intermetallic La3Au3Bi4 [I-43d], magnesium at the lanthanum position (Mg(La)) by ML-hybrid DFT (HSE06) (remark: further charges may be stable) → (0/-) CTL above the VBM 0.00 eV